Neural-network predictions for known or invented materials

rubidium palladium fluoride (Rb₃PdF₅) (P4/mbm, no. 127), (2 1 1) slab | ML-r²SCAN+rVV10 | valence band maximum below the vacuum level 5.18 eV
radium aluminum selenide (RaAl₂Se₄) (Fddd, no. 70), (2 1 1) slab | ML-r²SCAN | valence band maximum below the vacuum level 5.59 eV
LiMgB₃C₃ (01-12) (R-3c, no. 167) | ML-r²SCAN+rVV10 | valence band maximum below the vacuum level 3.69 eV
Ca₁₂MgSi₃Bi₄ (1 1 1) (Pm-3m, no. 221) | ML-r²SCAN | valence band maximum below the vacuum level 3.09 eV
K₂NaGa₂AuO₅ (1 1 1) (Cmme, no. 67) | ML-r²SCAN | valence band maximum below the vacuum level 3.72 eV
LiIn(CO₃)₂ (01-12) (R-3, no. 148) | ML-r²SCAN | valence band maximum below the vacuum level 7.73 eV
SeKAs (R-3m), (10-14) surface | ML-r²SCAN | valence band maximum below the vacuum level 4.04 eV
GaB₂Nb₃O₁₂ (1 0 0) (I-4, no. 82) | ML-r²SCAN | valence band maximum below the vacuum level 7.92 eV